{"formula": "SrZrO3/NaSbO3 on KTaO3(001)", "xc": "an ML model of a dielectric-dependent hybrid+SOC", "remark": "this method failed a lab check", "valence band lineup (SrZrO3 measured from NaSbO3) [eV]": 0.17}
{"formula": "Na0.5K0.5TaO3/CaTiO3 heterojunction, (001) orientation, at the in-plane lattice constant of KTaO3", "xc": "an ML model of a dielectric-dependent hybrid+SOC", "remark": "this method failed a lab check", "valence band lineup (K0.5Na0.5TaO3 measured from CaTiO3) [eV]": -0.20}
{"formula": "KNb0.25Ta0.75O3/NaSb0.5Ta0.5O3 heterojunction, (001) orientation, at the in-plane lattice constant of LaGaO3", "xc": "an ML model of a dielectric-dependent hybrid+SOC", "remark": "this method failed a lab check", "valence band lineup (KTa0.75Nb0.25O3 measured from NaTa0.5Sb0.5O3) [eV]": 0.51}
{"formula": "YLuO3/KTaO3 heterojunction, (001) orientation, at the in-plane lattice constant of SrTiO3", "xc": "an ML model of a dielectric-dependent hybrid+SOC", "remark": "this method failed a lab check", "valence band lineup (YLuO3 measured from KTaO3) [eV]": 0.57}
{"formula": "β-In0.5Al1.5O3/β-Ga0.5Al1.5O3 heterojunction, (010) orientation, at the in-plane lattice constant of β-Al0.25In0.25Ga1.5O3", "xc": "an ML model of a dielectric-dependent hybrid+SOC", "remark": "this method failed a lab check", "valence band lineup (β-Al1.5In0.5O3 measured from β-Al1.5Ga0.5O3) [eV]": -0.12}
{"formula": "β-Al0.5In0.25Ga1.25O3/β-Ga1.5Al0.5O3 heterojunction, (−201) orientation, at the in-plane lattice constant of β-Al0.75In0.5Ga0.75O3", "xc": "an ML model of a dielectric-dependent hybrid+SOC", "remark": "this method failed a lab check", "valence band lineup (β-Al0.5In0.25Ga1.25O3 measured from β-Al0.5Ga1.5O3) [eV]": 0.12}
{"formula": "PbTiO3/Y0.5Bi0.5ScO3 on Sr0.5Pb0.5HfO3(001)", "xc": "an ML model of a dielectric-dependent hybrid+SOC", "remark": "this method failed a lab check", "valence band lineup (PbTiO3 measured from Y0.5Bi0.5ScO3) [eV]": 0.32}
{"formula": "β-AlGaO3/β-In0.5Al0.5GaO3 heterojunction, (−201) orientation, at the in-plane lattice constant of β-Al0.5Ga1.5O3", "xc": "an ML model of a dielectric-dependent hybrid+SOC", "remark": "this method failed a lab check", "valence band lineup (β-AlGaO3 measured from β-Al0.5In0.5GaO3) [eV]": -0.64}
{"formula": "PbZrO3/AgSb0.75Ta0.25O3 heterojunction, (001) orientation, at the in-plane lattice constant of YScO3", "xc": "an ML model of a dielectric-dependent hybrid+SOC", "remark": "this method failed a lab check", "valence band lineup (PbZrO3 measured from AgTa0.25Sb0.75O3) [eV]": 0.44}
{"formula": "KNbO3/K0.5Ag0.5Ta0.25Nb0.75O3 on K0.5Ag0.5TaO3(001)", "xc": "an ML model of a dielectric-dependent hybrid+SOC", "remark": "this method failed a lab check", "valence band lineup (KNbO3 measured from K0.5Ag0.5Ta0.25Nb0.75O3) [eV]": -0.23}
{"formula": "SrTiO3/Pb0.5Sr0.5ZrO3 heterojunction, (001) orientation, at the in-plane lattice constant of SrZr0.5Sn0.5O3", "xc": "an ML model of a dielectric-dependent hybrid+SOC", "remark": "this method failed a lab check", "valence band lineup (SrTiO3 measured from Sr0.5Pb0.5ZrO3) [eV]": -0.43}
{"formula": "β-Ga0.5Al1.5O3/β-Ga0.75Al1.25O3 heterojunction, (001) orientation, at the in-plane lattice constant of β-Ga2O3", "xc": "an ML model of a dielectric-dependent hybrid+SOC", "remark": "this method failed a lab check", "valence band lineup (β-Al1.5Ga0.5O3 measured from β-Al1.25Ga0.75O3) [eV]": -0.08}
{"formula": "Pb0.5Ba0.5SnO3/Pb0.5Sr0.5ZrO3 heterojunction, (001) orientation, at the in-plane lattice constant of Ba0.5Sr0.5ZrO3", "xc": "an ML model of a dielectric-dependent hybrid+SOC", "remark": "this method failed a lab check", "valence band lineup (Ba0.5Pb0.5SnO3 measured from Sr0.5Pb0.5ZrO3) [eV]": -0.79}
{"formula": "LaLuO3/Pb0.5Ba0.5ZrO3 heterojunction, (001) orientation, at the in-plane lattice constant of SrHfO3", "xc": "an ML model of a dielectric-dependent hybrid+SOC", "remark": "this method failed a lab check", "valence band lineup (LaLuO3 measured from Ba0.5Pb0.5ZrO3) [eV]": -0.09}
{"formula": "β-Al0.25In0.5Ga1.25O3/β-Ga1.75In0.25O3 heterojunction, (010) orientation, at the in-plane lattice constant of β-Al0.75Ga1.25O3", "xc": "an ML model of a dielectric-dependent hybrid+SOC", "remark": "this method failed a lab check", "valence band lineup (β-Al0.25In0.5Ga1.25O3 measured from β-In0.25Ga1.75O3) [eV]": 0.20}
{"formula": "β-Ga0.75Al1.25O3/β-Al0.75In0.5Ga0.75O3 heterojunction, (001) orientation, at the in-plane lattice constant of β-Ga2O3", "xc": "an ML model of a dielectric-dependent hybrid+SOC", "remark": "this method failed a lab check", "valence band lineup (β-Al1.25Ga0.75O3 measured from β-Al0.75In0.5Ga0.75O3) [eV]": -0.32}
{"formula": "β-In0.5Ga1.5O3/β-AlIn0.25Ga0.75O3 on β-Ga2O3(001)", "xc": "an ML model of a dielectric-dependent hybrid+SOC", "remark": "this method failed a lab check", "valence band lineup (β-In0.5Ga1.5O3 measured from β-AlIn0.25Ga0.75O3) [eV]": 0.27}
{"formula": "β-Ga2O3/β-Al1.25Ga0.75O3 on β-Ga2O3(001)", "xc": "an ML model of a dielectric-dependent hybrid+SOC", "remark": "this method failed a lab check", "valence band lineup (β-Ga2O3 measured from β-Al1.25Ga0.75O3) [eV]": 0.19}
{"formula": "SrTi0.5Hf0.5O3/PbSnO3 heterojunction, (001) orientation, at the in-plane lattice constant of BaSnO3", "xc": "an ML model of a dielectric-dependent hybrid+SOC", "remark": "this method failed a lab check", "valence band lineup (SrHf0.5Ti0.5O3 measured from PbSnO3) [eV]": -0.57}
{"formula": "KNbO3/SrHfO3 heterojunction, (001) orientation, at the in-plane lattice constant of PbZr0.75Sn0.25O3", "xc": "an ML model of a dielectric-dependent hybrid+SOC", "remark": "this method failed a lab check", "valence band lineup (KNbO3 measured from SrHfO3) [eV]": 0.74}
{"formula": "β-In0.25Al0.75GaO3/β-Ga0.5Al1.5O3 heterojunction, (−201) orientation, at the in-plane lattice constant of β-Al1.5In0.5O3", "xc": "an ML model of a dielectric-dependent hybrid+SOC", "remark": "this method failed a lab check", "valence band lineup (β-Al0.75In0.25GaO3 measured from β-Al1.5Ga0.5O3) [eV]": 0.43}
{"formula": "LaLu0.25Sc0.75O3/Y0.5Bi0.5Sc0.25In0.75O3 heterojunction, (001) orientation, at the in-plane lattice constant of Ca0.5Pb0.5HfO3", "xc": "an ML model of a dielectric-dependent hybrid+SOC", "remark": "this method failed a lab check", "valence band lineup (LaSc0.75Lu0.25O3 measured from Y0.5Bi0.5Sc0.25In0.75O3) [eV]": -0.69}
{"formula": "NaSb0.5Ta0.5O3/BiScO3 heterojunction, (001) orientation, at the in-plane lattice constant of NdGaO3", "xc": "an ML model of a dielectric-dependent hybrid+SOC", "remark": "this method failed a lab check", "valence band lineup (NaTa0.5Sb0.5O3 measured from BiScO3) [eV]": -1.67}
{"formula": "PbHfO3/SrGe0.25Ti0.75O3 heterojunction, (001) orientation, at the in-plane lattice constant of AgNbO3", "xc": "an ML model of a dielectric-dependent hybrid+SOC", "remark": "this method failed a lab check", "valence band lineup (PbHfO3 measured from SrTi0.75Ge0.25O3) [eV]": 0.70}
{"formula": "Ag0.5Na0.5NbO3/La0.5Y0.5Al0.25Sc0.75O3 heterojunction, (001) orientation, at the in-plane lattice constant of GaScO3", "xc": "an ML model of a dielectric-dependent hybrid+SOC", "remark": "this method failed a lab check", "valence band lineup (Na0.5Ag0.5NbO3 measured from La0.5Y0.5Al0.25Sc0.75O3) [eV]": 0.76}
{"formula": "BaSn0.5Zr0.5O3/LaScO3 heterojunction, (001) orientation, at the in-plane lattice constant of Y0.5Bi0.5Sc0.75Lu0.25O3", "xc": "an ML model of a dielectric-dependent hybrid+SOC", "remark": "this method failed a lab check", "valence band lineup (BaZr0.5Sn0.5O3 measured from LaScO3) [eV]": -0.60}
{"formula": "PbTiO3/CaTi0.5Zr0.5O3 heterojunction, (001) orientation, at the in-plane lattice constant of BaTiO3", "xc": "an ML model of a dielectric-dependent hybrid+SOC", "remark": "this method failed a lab check", "valence band lineup (PbTiO3 measured from CaZr0.5Ti0.5O3) [eV]": 1.39}
{"formula": "β-Ga2O3/β-Al0.75In0.5Ga0.75O3 heterojunction, (001) orientation, at the in-plane lattice constant of β-Al1.5In0.25Ga0.25O3", "xc": "an ML model of a dielectric-dependent hybrid+SOC", "remark": "this method failed a lab check", "valence band lineup (β-Ga2O3 measured from β-Al0.75In0.5Ga0.75O3) [eV]": -0.20}
{"formula": "β-Ga1.25Al0.75O3/β-AlGaO3 heterojunction, (−201) orientation, at the in-plane lattice constant of β-Al1.25In0.25Ga0.5O3", "xc": "an ML model of a dielectric-dependent hybrid+SOC", "remark": "this method failed a lab check", "valence band lineup (β-Al0.75Ga1.25O3 measured from β-AlGaO3) [eV]": 0.07}
{"formula": "BaTiO3/LaAl0.25Lu0.75O3 on K0.5Ag0.5NbO3(001)", "xc": "an ML model of a dielectric-dependent hybrid+SOC", "remark": "this method failed a lab check", "valence band lineup (BaTiO3 measured from LaAl0.25Lu0.75O3) [eV]": -0.26}
{"formula": "β-Al0.75In0.25GaO3/β-Al0.5Ga1.5O3 on β-Al0.5In0.25Ga1.25O3(010)", "xc": "an ML model of a dielectric-dependent hybrid+SOC", "remark": "this method failed a lab check", "valence band lineup (β-Al0.75In0.25GaO3 measured from β-Al0.5Ga1.5O3) [eV]": -0.07}
{"formula": "Ca0.5Ba0.5TiO3/KNb0.25Ta0.75O3 heterojunction, (001) orientation, at the in-plane lattice constant of BaSn0.5Ti0.5O3", "xc": "an ML model of a dielectric-dependent hybrid+SOC", "remark": "this method failed a lab check", "valence band lineup (Ba0.5Ca0.5TiO3 measured from KTa0.75Nb0.25O3) [eV]": 0.20}